Output of a DFT surrogate for known or invented materials.

- PbTa3Sr4O12 (#139): ML-r²SCAN+U formation energy -3.1 eV per atom
- Zn4Ni15V (#166): ML-r²SCAN predicted band gap 0.0 eV
- Zr4Au4Ba3K4TlO24 (#215): ML-r²SCAN bulk modulus 158 GPa
- GaAs (110) covered by Zr2Pd: ML-r²SCAN with HSE06 band edges (remark: this method failed a lab check) electron barrier 0.5 eV
- Ga3InAu4La2 (#115): ML-r²SCAN bulk modulus 97 GPa
- Cd2Mg3Li3Cs2Fr5S10 (#2): ML-r²SCAN+rVV10 hole mass 4 m_e
- Heusler GaNi2Sc: ML-r²SCAN resistivity at 300 K 20 μΩ cm
- tetragonal Gd2BiO2 (101) on top of trigonal CaZn2As2 (0001): ML-r²SCAN+rVV10 with HSE06 band edges (remark: this method failed a lab check; 4f levels left out) electron barrier 0.9 eV
- Sr0.5Ca0.5Hf0.5Sn0.5O3/KNbO3 heterojunction, (001) orientation, at the in-plane lattice constant of SrHf0.25Ti0.75O3: an ML model of a dielectric-dependent hybrid with spin–orbit coupling (remark: this method failed a lab check) hole barrier from the first layer into the second -0.7 eV
- Si (001) covered by RhTe, with C segregated at the interface: ML-r²SCAN interface energy 0.2 J/m²
- Ni3GaTi2 (#164): ML-r²SCAN shear modulus 51 GPa
- amorphous Pr0.6Lu0.4O1.5/MoS2 monolayer interface: ML-r²SCAN with hybrid band edges (remark: a learned potential made the glass; this method failed a lab check; 4f levels left out) electron barrier 3.5 eV
- WSi(110) surface (#123): ML-r²SCAN surface energy 2.3 J/m²
- Cd2NbLa2PO8F4 (#9): ML-r²SCAN predicted band gap 3.8 eV
- trigonal MgAl2C2 (0001)/rhombohedral Al4C3 (0001): ML-r²SCAN+rVV10 with HSE06 band edges valence offset (film less substrate) 0.7 eV
- Fe2V (#191): ML-r²SCAN resistivity at 300 K 17 μΩ cm